Estimated by a model fitted to DFT

tetragonal SrTiO3, B at a Sr site next to a vacant Sr site
functional: surrogate HSE06
remark: shallow levels aren't counted
depth of the +1/-1 level below the CBM: 2.76 eV

monoclinic ZrO2, Fe on Zr's site next to Li on Zr's site
functional: surrogate HSE06
remark: shallow levels aren't counted
depth of the +2/+1 level below the CBM: 4.74 eV

h-BN, Sr on the B site next to Sr substituting for B
functional: ML-predicted HSE06
remark: shallow levels aren't counted
-1/-2 level below the conduction band minimum: 1.93 eV

zinc-blende Si₀.₅Ge₀.₅, Ag dopant on a Ge site next to a vanadium interstitial, ordered alloy structure
functional: ML-estimated HSE
remark: shallow levels aren't counted
(+2/+1) defect level below the bottom of the conduction band: 1.07 eV

α-quartz SiO2, nearest-neighbor pair of zinc at a silicon site and iron substituting for silicon
functional: estimated HSE06
remark: shallow levels aren't counted
transition level below conduction band (-2/-3): 3.07 eV

α-Al2O3, nearest-neighbor pair of a vacant O site and a Fe_Al substitution
functional: ML-HSE06
remark: shallow levels aren't counted
+3/+2 level below the conduction band minimum: 7.96 eV

Hf0.5Zr0.5O2 in hafnia's polar orthorhombic form, with Hf and Zr in alternate (001) planes, 1NN complex of substitutional C on the Zr site with the Sr_Hf substitutional defect
functional: surrogate HSE06
remark: shallow levels aren't counted
ε(-2/-4) measured down from the conduction band edge: 0.84 eV

hexagonal La2O3 [P-3m1], complex of substitutional Mo on the La sublattice and a Sr atom occupying a La site
functional: surrogate HSE06
remark: shallow levels aren't counted
depth of the +1/0 level below the CBM: 2.72 eV

polar orthorhombic HfO2, nearest-neighbour pair of one I atom in place of a host O atom and the Sc-on-Hf substitution
functional: ML-HSE06
remark: shallow levels aren't counted
+5/+4 thermodynamic level below the CBM: 5.91 eV

β-Ga2O3 [C2/m], nearest-neighbor pair of interstitial F and interstitial Cr
functional: ML-predicted HSE06
remark: shallow levels aren't counted
0/-1 thermodynamic level below the CBM: 0.02 eV

wurtzite AlN [P63mc], Ca_Al-Co_i complex
functional: surrogate HSE06
remark: shallow levels aren't counted
ε(+2/+1) measured down from the conduction band edge: 4.81 eV

zinc-blende AlAs [F-43m], vacancy of Al next to interstitial Fe
functional: surrogate HSE06
remark: shallow levels aren't counted
distance of the 0/-1 level below the conduction band: 1.3 eV

2H-WS2, Cd_W-P_S complex
functional: ML-predicted HSE06
remark: shallow levels aren't counted
transition level below conduction band (0/-1): 1.2 eV

quartz-type GeO2, nearest-neighbor pair of S replacing an O atom and Lu on the Ge site
functional: surrogate HSE06
remark: shallow levels aren't counted
+1/0 level below the conduction band minimum: 3.03 eV

diamond cubic Si [Fd-3m], Pd occupying one Si site and Al substituting for Si side by side
functional: surrogate HSE06
remark: shallow levels aren't counted
distance of the 0/-1 level below the conduction band: 0.45 eV

bixbyite In2O3, complex of Mn occupying one In site and a single Cu atom replacing In at nearest-neighbour separation
functional: ML-HSE06
remark: shallow levels aren't counted
depth of the 0/-1 level below the CBM: 0.98 eV

wurtzite ZnO, carbon replacing an oxygen atom paired with interstitial nickel
functional: ML-predicted HSE06
remark: shallow levels aren't counted
energy of the +1/0 transition below the conduction band bottom: 0.95 eV

zinc-blende BAs, Cd_B-W_B complex
functional: ML-HSE06
remark: shallow levels aren't counted
+1/0 transition level relative to the CBM (downward): 0.77 eV

4H-SiC, Cl_C-Ru_Si pair
functional: ML-HSE06
remark: shallow levels aren't counted
distance of the +1/-1 level below the conduction band: 0.52 eV

InGaZnO4 [P2/m], hafnium atom occupying an indium site paired with substitutional sodium on the indium sublattice, an ordered alloy
functional: ML-HSE06
remark: shallow levels aren't counted
+1/0 transition level relative to the CBM (downward): 2.73 eV

wurtzite BeO, W substituting for Be paired with an empty O lattice site at nearest-neighbour distance
functional: ML-HSE06
remark: shallow levels aren't counted
charge transition level (0/-1) below the conduction band minimum: 2.47 eV

hafnon, HfSiO4, complex of a single Al atom replacing Hf and the Si vacancy at nearest-neighbour separation
functional: ML-predicted HSE06
remark: shallow levels aren't counted
charge transition level (-4/-5) below the conduction band minimum: 3.71 eV

wurtzite GaN [P63mc], 1NN complex of the V_Ga defect with an interstitial O atom
functional: ML-estimated HSE06
remark: shallow levels aren't counted
E_C − ε(+1/0): 2.18 eV

rutile TiO2 [P42/mnm], vacancy of O next to interstitial Li
functional: ML-HSE06
remark: shallow levels aren't counted
ε(+3/+1) measured down from the conduction band edge: 0.35 eV